Estimates, from a fitted model

For each compound: ML-estimated Young's modulus [GPa]; ML-estimated indentation hardness [GPa]; ML-estimated highest optical phonon frequency [wavenumbers]; ML-estimated Debye characteristic temperature [kelvins]
Fm-3m C₅HfNb₄ 479, 22.6, 650, 730
NbN₀.₇₇₁₂O₀.₁₉₂₈ 358, 16.5, 630, 420
Au₂BeC₂ 100, 5.2, 1500, 240
CrO₄Os 256, 12.6, 770, 550
MnGa3Pd4 109, 2.87, 220, 250
C₅NiTa₄ 401, 18.3, 780, 520
Fe₄O 117, 5.5, 490, 310
Al₄CdO₇ 147, 9.5, 910, 550
Ta₀.₁V₀.₉C 464, 32.1, 740, 870
CeCu₂Si₀.₄₉Ge₁.₅₁ 148, 4.62, 350, 320
Ga₀.₀₂Cu₂Ge₀.₉₈Se₃ 58, 2.53, 280, 250
Ti0.93W0.07C 473, 30.8, 650, 870
P4/mmm B₈Lu₂Ni 347, 23.7, 1000, 640
Fe₀.₉₈Ni₀.₀₂ 200, 2.41, 300, 460
Mo0.8V0.2C 517, 24.0, 730, 780
Ge₈Nb₃Ti 262, 8.0, 290, 470